Estimates, from a fitted model

For each compound: ML-estimated enthalpy of formation [eV/atom]; ML-estimated Debye temperature [kelvins]
MgW0.3Mo0.7O4: -2.45 407
PRh: -0.71 415
CsAlH4: -0.31 189
Na2O2Sr: -2.15 462
Ba3La4O9: -3.40 312
Er2O12Pd3: -1.27 367
As2Ge2S3Se4: -0.26 187
SbTe2: -0.08 157